Surrogate-model predictions

At the estimated r²SCAN+rVV10 level, Zr₃O(0001) on top of ScNi₂(111) shows a work per unit area to separate the interface into two free surfaces of 4.51 J/m^2. According to estimated r²SCAN+rVV10, Nb₃Sn(110) on top of hexagonal MoTe₂(0001) (remark: this method failed a lab check: work of separation) has a work per unit area to separate the interface into two free surfaces of 1.39 J/m^2.